Approximate values from a learned model for known or invented materials (not first-principles results).

| compound | symmetry | system | theory | remark | result |
|---|---|---|---|---|---|
| Si (100) covered by Ni2In3, with Ge segregation | - | - | ML-r²SCAN with HSE06 band edges | this method failed a lab check | electron barrier 0.5 eV |
| ScIr4B | P6/mmm, hexagonal | V_Sc migration, path: the easiest | ML-r²SCAN+rVV10 on a learned potential's paths | - | migration barrier 2.4 eV |